Machine-learning estimates, not calculations

With surrogate r2SCAN+rVV10, we obtain for monoclinic TiO(001)/cubic ZrO2(110) (remark: this method failed a lab check: work of separation) an interfacial work of separation of 2.6 J/m^2.
Calculations on rock-salt ErAs(100)/orthorhombic SrRuO3(100) with surrogate r2SCAN+rVV10 yield an interfacial work of separation of 2.13 J/m^2.
Calculations on β′-TaRu(101)/cubic CsF(100) with surrogate r2SCAN+rVV10 (remark: this method failed a lab check: work of separation) yield an interfacial work of separation of 1.13 J/m^2.
Calculations on the Au(111)/ThO2(110) interface with surrogate r2SCAN+rVV10 (remark: this method failed a lab check: a work of adhesion's change between two substrates) yield an interfacial work of separation of 0.92 J/m^2.
Calculations on B2 TiRe(110)/marcasite-type NiSb2(101) with surrogate r2SCAN+rVV10 yield an interfacial work of separation of 2.95 J/m^2.
With surrogate r2SCAN+rVV10, we obtain for I4/mmm Pt2Si(100) on Pbca PdSe2(001) (remark: this method failed a lab check: work of separation) an interfacial work of separation of 1.06 J/m^2.
With surrogate r2SCAN+rVV10, we obtain for P4/nmm AgLaOS(001) on P63mc BeO(11-20) an interfacial work of separation of 0.62 J/m^2.
Calculations on Im-3m K(100) on P-3m1 La2O3(01-11) with surrogate r2SCAN+rVV10 (remark: this method failed a lab check: work of separation) yield an interfacial work of separation of 0.27 J/m^2.
Calculations on L12 NbRh3(100)/orthorhombic Rb2S3(010) with surrogate r2SCAN+rVV10 (remark: this method failed a lab check: work of separation) yield an interfacial work of separation of 2.81 J/m^2.
Calculations on rhombohedral PdCoO2(0001)/fcc Pb(100) with surrogate r2SCAN+rVV10 yield an interfacial work of separation of 3.16 J/m^2.
Calculations on rhombohedral BiFeO3(11-20)/α-CdP2(100) with surrogate r2SCAN+rVV10 yield an interfacial work of separation of 1.14 J/m^2.
Calculations on orthorhombic IrGe(011)/tetragonal Hf5Te4(110) with surrogate r2SCAN+rVV10 yield an interfacial work of separation of 1.76 J/m^2.